Estimated by a model fitted to DFT

1. cubic ScNiBi(110) on rhombohedral ScCl$_3$(0001): surrogate r2SCAN+rVV10 W$_{sep}$ 0.31 J/m^2
2. tetragonal Y$_2$BiO$_2$(101) on monoclinic Ir$_4$Si$_5$(001): surrogate r2SCAN+rVV10 W$_{sep}$ 1.67 J/m^2
3. triclinic HfZrO$_4$(001) [baddeleyite (001)] on cubic MgS(100): surrogate r2SCAN+rVV10 W$_{sep}$ 1.79 J/m^2
4. Fm-3m Au(111) on Cmcm HfTe5(021): surrogate r2SCAN+rVV10 W$_{sep}$ 0.92 J/m^2
5. tetragonal Ni$_2$B(110) on face-centered cubic Ni(111): surrogate r2SCAN+rVV10 W$_{sep}$ 4.15 J/m^2
6. Cu(111) on SrMoO3(110) (cubic perovskite structure): surrogate r2SCAN+rVV10 (remark: this method has passed no lab check, and failed one on pairs that react) W$_{sep}$ 1.4 J/m^2
7. R-3 Mo3Te4(10-11) on Pnma NiSi(001): surrogate r2SCAN+rVV10 W$_{sep}$ 1.35 J/m^2
8. orthorhombic Bi$_2$SiO$_5$(110) on cubic LiBr(100): surrogate r2SCAN+rVV10 W$_{sep}$ 0.3 J/m^2
9. monoclinic Ni$_3$Sn$_4$(20$\bar{1}$) on hexagonal Co(0001): surrogate r2SCAN+rVV10 W$_{sep}$ 3.01 J/m^2
10. La(001) deposited on rutile-type TiO$_2$(100): surrogate r2SCAN+rVV10 (remark: this method failed a lab check: a work of adhesion's change between two substrates) W$_{sep}$ 1.89 J/m^2
11. rock-salt InTe(100) on cubic ZnSe$_2$(110): surrogate r2SCAN+rVV10 (remark: this method failed a lab check: work of separation) W$_{sep}$ 0.61 J/m^2
12. fluorite-type PtIn$_2$(111) on tetragonal AlInP$_2$(100) [zincblende (110)]: surrogate r2SCAN+rVV10 (remark: this method failed a lab check: work of separation) W$_{sep}$ 1.07 J/m^2
13. orthorhombic Mo$_2$C(010) on cubic Cu$_3$Au(111): surrogate r2SCAN+rVV10 W$_{sep}$ 3.56 J/m^2
14. monoclinic SrAl$_4$O$_7$(100) on trigonal SrGeTeO$_6$(11$\bar{2}$0): surrogate r2SCAN+rVV10 W$_{sep}$ 1.66 J/m^2
15. F-43m LiZnP(110) on P63mc InN(11-20): surrogate r2SCAN+rVV10 W$_{sep}$ 1.06 J/m^2
16. I4/mcm Ta2Ni(211) on Cmcm YSi(010): surrogate r2SCAN+rVV10 W$_{sep}$ 3.1 J/m^2
17. hexagonal BaAgP(10$\bar{1}$0) on tetragonal SnF$_4$(001): surrogate r2SCAN+rVV10 W$_{sep}$ 0.37 J/m^2
18. tetragonal Zr$_3$Te(101) on monoclinic Ni$_3$Sn$_4$(100): surrogate r2SCAN+rVV10 W$_{sep}$ 2.79 J/m^2
19. P-6m2 MoP(10-10) on Pm-3m YZn(100): surrogate r2SCAN+rVV10 W$_{sep}$ 3.8 J/m^2
20. cubic VN(100) on defect chalcopyrite ZnIn$_2$Se$_4$(100): surrogate r2SCAN+rVV10 (remark: this method failed a lab check: work of separation) W$_{sep}$ 0.54 J/m^2
21. rhombohedral Ba$_2$NF(10$\bar{1}$4) on tetragonal AlInAs$_2$(100) [zincblende (110)]: surrogate r2SCAN+rVV10 W$_{sep}$ 0.92 J/m^2
22. Pbam Ru5Si3(010) on P-3m1 HfSe2(0001): surrogate r2SCAN+rVV10 (remark: this method failed a lab check: work of separation) W$_{sep}$ 0.86 J/m^2
23. cubic VN(100) on cubic PbSe(100): surrogate r2SCAN+rVV10 (remark: this method failed a lab check: work of separation) W$_{sep}$ 0.68 J/m^2
24. tetragonal TiAl(101) on hexagonal MoN(10$\bar{1}$1): surrogate r2SCAN+rVV10 W$_{sep}$ 3.93 J/m^2